Output of a DFT surrogate for possibly hypothetical materials (not calculations):

With ML-r2SCAN, we obtain for MnTcF6 (P-1) a volume of 13.7 Å³/atom. With ML-r2SCAN, we obtain for Ba3Ni4Ge4 (I-43m) (remark: probably metallic, and in good metals electrons carry most of the heat) a minimum lattice thermal conductivity of 0.654 W/(m K).